# A fitted model's guesses for known or invented materials

[ML-DFT-r2SCAN] S2Sc7Sn2 (Imm2), Sn_S–S_Sn double antisite, charge: 0: energy cost of swapping two nearby atoms = 0.97 eV